Properties predicted by machine learning.

ML-DFT-PBEsol run on Sc6La5Al [P2/m] finished: resistivity at 300 K = 168 μΩ cm
ML-PBEsol + SOC run on Sc4Ti4Te3P2N [Pmmm] finished: resistivity at 300 K = 83 μΩ cm